{"compound": "Co3FeP4O16", "space_group": "No. 6", "method": "ML-r2SCAN+U", "Ranganathan–Ostoja-Starzewski anisotropy index": 0.40}
{"compound": "amorphous tantalum hafnium zirconium aluminum oxide (Hf/(Ta+Hf+Zr+Al) = 0.3, Zr/(Ta+Hf+Zr+Al) = 0.24, Al/(Ta+Hf+Zr+Al) = 0.11)", "method": "ML-r2SCAN with HSE06's shift", "remark": "a learned potential made the glass; this method failed a lab check", "n (λ = 633 nm)": 2.088}